Learned estimates of DFT results for possibly hypothetical materials.

We ran ML-DFT (r2SCAN) on DyIrZn (space group P-3) and found that its bulk modulus is 119 GPa.